Task: estimate the ML-r2SCAN result for the amorphous hafnium silicate–crystalline Ti3Ag interface, with 2 O/nm² at the interface (remark: a learned potential made the glass).
Answer: unrelaxed work of separation 2.7 J/m²